Approximate values from a learned model for materials that may not exist

We ran ML-r²SCAN on amorphous SiO2/HfO2 with an oxide layer of 50% Al and 50% Y (remark: a learned potential made the glass; this method failed a lab check; the HfO2 is largely crystalline) and found that its V_t shift is -0.17 V.
We ran ML-r²SCAN on amorphous SiO2/HfO2 with an oxide layer of 75% Yb and 25% Be (remark: a learned potential made the glass; this method failed a lab check; the HfO2 is largely crystalline) and found that its V_t shift is -0.23 V.
When a-SiO2/(Ta,Tb)O_x/a-HfO2 (Ta:Tb = 50:50 in the interlayer) is calculated with ML-r²SCAN (remark: a learned potential made the glass; this method failed a lab check; the HfO2 is largely crystalline), the V_t shift is -0.19 V.
When a-SiO2/(Al,Y)O_x/a-HfO2 (Al:Y = 75:25 in the interlayer) is calculated with ML-r²SCAN (remark: a learned potential made the glass; this method failed a lab check; the HfO2 is largely crystalline), the V_t shift is -0.02 V.
We ran ML-r²SCAN on a-SiO2/(Th,W)O_x/a-HfO2 (Th:W = 50:50 in the interlayer) (remark: a learned potential made the glass; this method failed a lab check; the HfO2 is largely crystalline) and found that its V_t shift is -0.28 V.
When a-SiO2/(Ge,V)O_x/a-HfO2 (Ge:V = 75:25 in the interlayer) is calculated with ML-r²SCAN (remark: a learned potential made the glass; this method failed a lab check; the HfO2 is largely crystalline), the V_t shift is -0.13 V.
When a-SiO2/(Hg,Rb)O_x/a-HfO2 (Hg:Rb = 50:50 in the interlayer) is calculated with ML-r²SCAN (remark: a learned potential made the glass; this method failed a lab check; the HfO2 is largely crystalline), the V_t shift is -1.55 V.
When a-SiO2/(Sr,Pr)O_x/a-HfO2 (Sr:Pr = 75:25 in the interlayer) is calculated with ML-r²SCAN (remark: a learned potential made the glass; this method failed a lab check; the HfO2 is largely crystalline), the V_t shift is -1.05 V.
When a-SiO2/(Ga,Sr)O_x/a-HfO2 (Ga:Sr = 75:25 in the interlayer) is calculated with ML-r²SCAN (remark: a learned potential made the glass; this method failed a lab check; the HfO2 is largely crystalline), the V_t shift is -0.32 V.
When amorphous SiO2/HfO2 with an oxide layer of 50% Sm and 50% Ge is calculated with ML-r²SCAN (remark: a learned potential made the glass; this method failed a lab check; the HfO2 is largely crystalline), the V_t shift is -0.26 V.
We ran ML-r²SCAN on a-SiO2/(Sc,Tl)O_x/a-HfO2 (Sc:Tl = 50:50 in the interlayer) (remark: a learned potential made the glass; this method failed a lab check; the HfO2 is largely crystalline) and found that its V_t shift is -0.71 V.
We ran ML-r²SCAN on a-SiO2/(Ce,Lu)O_x/a-HfO2 (Ce:Lu = 50:50 in the interlayer) (remark: a learned potential made the glass; this method failed a lab check; the HfO2 is largely crystalline) and found that its V_t shift is -0.37 V.
We ran ML-r²SCAN on amorphous SiO2/HfO2 with an oxide layer of 75% P and 25% Sc (remark: a learned potential made the glass; this method failed a lab check; the HfO2 is largely crystalline) and found that its V_t shift is -0.39 V.
When amorphous SiO2/HfO2 with an oxide layer of 75% Ra and 25% Tl is calculated with ML-r²SCAN (remark: a learned potential made the glass; this method failed a lab check; the HfO2 is largely crystalline), the V_t shift is -1.28 V.
When a-SiO2/(Ac,Nd)O_x/a-HfO2 (Ac:Nd = 75:25 in the interlayer) is calculated with ML-r²SCAN (remark: a learned potential made the glass; this method failed a lab check; the HfO2 is largely crystalline), the V_t shift is -0.59 V.
We ran ML-r²SCAN on a-SiO2/(Ca,Ta)O_x/a-HfO2 (Ca:Ta = 75:25 in the interlayer) (remark: a learned potential made the glass; this method failed a lab check; the HfO2 is largely crystalline) and found that its V_t shift is -0.70 V.
When amorphous SiO2/HfO2 with an oxide layer of 75% Rb and 25% Gd is calculated with ML-r²SCAN (remark: a learned potential made the glass; this method failed a lab check; the HfO2 is largely crystalline), the V_t shift is -1.72 V.
When the amorphous SiO2/HfO2 interface modified by a layer of holmium oxide is calculated with ML-r²SCAN (remark: a learned potential made the glass; this method failed a lab check; the HfO2 is largely crystalline), the V_t shift is -0.34 V.
We ran ML-r²SCAN on amorphous SiO2/HfO2 with an oxide layer of 50% Ba and 50% Ra (remark: a learned potential made the glass; this method failed a lab check; the HfO2 is largely crystalline) and found that its V_t shift is -1.27 V.
When amorphous SiO2/HfO2 with an oxide layer of 75% Zr and 25% Mg is calculated with ML-r²SCAN (remark: a learned potential made the glass; this method failed a lab check; the HfO2 is largely crystalline), the V_t shift is -0.14 V.
When amorphous SiO2/HfO2 with an oxide layer of 75% Yb and 25% Zr is calculated with ML-r²SCAN (remark: a learned potential made the glass; this method failed a lab check; the HfO2 is largely crystalline), the V_t shift is -0.20 V.
We ran ML-r²SCAN on amorphous SiO2/HfO2 with an oxide layer of 50% Yb and 50% Y (remark: a learned potential made the glass; this method failed a lab check; the HfO2 is largely crystalline) and found that its V_t shift is -0.34 V.
We ran ML-r²SCAN on a-SiO2/(Na,Cs)O_x/a-HfO2 (Na:Cs = 75:25 in the interlayer) (remark: a learned potential made the glass; this method failed a lab check; the HfO2 is largely crystalline) and found that its V_t shift is -1.92 V.
We ran ML-r²SCAN on a-SiO2/(Po,Nb)O_x/a-HfO2 (Po:Nb = 50:50 in the interlayer) (remark: a learned potential made the glass; this method failed a lab check; the HfO2 is largely crystalline) and found that its V_t shift is -0.79 V.
When amorphous SiO2/HfO2 with an oxide layer of 75% La and 25% Ga is calculated with ML-r²SCAN (remark: a learned potential made the glass; this method failed a lab check; the HfO2 is largely crystalline), the V_t shift is -0.52 V.
When amorphous SiO2/HfO2 with an oxide layer of 75% Ho and 25% Bi is calculated with ML-r²SCAN (remark: a learned potential made the glass; this method failed a lab check; the HfO2 is largely crystalline), the V_t shift is -0.49 V.
When an amorphous SiO2/HfO2 stack with a layer of gallium oxide at a cation areal density of 10.9×10¹⁴ cm⁻² is calculated with ML-r²SCAN (remark: a learned potential made the glass; this method failed a lab check; the HfO2 is largely crystalline), the V_t shift is 0.13 V.
We ran ML-r²SCAN on a-SiO2/(Ti,Th)O_x/a-HfO2 (Ti:Th = 75:25 in the interlayer) (remark: a learned potential made the glass; this method failed a lab check; the HfO2 is largely crystalline) and found that its V_t shift is -0.14 V.
When amorphous SiO2/HfO2 with an oxide layer of 75% Ge and 25% B is calculated with ML-r²SCAN (remark: a learned potential made the glass; this method failed a lab check; the HfO2 is largely crystalline), the V_t shift is -0.11 V.
We ran ML-r²SCAN on a-SiO2/(Gd,Ac)O_x/a-HfO2 (Gd:Ac = 75:25 in the interlayer) (remark: a learned potential made the glass; this method failed a lab check; the HfO2 is largely crystalline) and found that its V_t shift is -0.50 V.
When a-SiO2/(P,Be)O_x/a-HfO2 (P:Be = 75:25 in the interlayer) is calculated with ML-r²SCAN (remark: a learned potential made the glass; this method failed a lab check; the HfO2 is largely crystalline), the V_t shift is -0.31 V.
When amorphous SiO2/HfO2 with an oxide layer of 75% Ba and 25% Li is calculated with ML-r²SCAN (remark: a learned potential made the glass; this method failed a lab check; the HfO2 is largely crystalline), the V_t shift is -1.30 V.